These calculated values have been blurred a little, so none is exact

Hf on Al's site next to a vacancy of O in alpha-Al2O3 [R-3c] was studied in approximate HSE06, where its complex binding energy, Hf_Al(-1) + v_O(0) → Hf_Al–v_O(-1) equals 2.32 eV.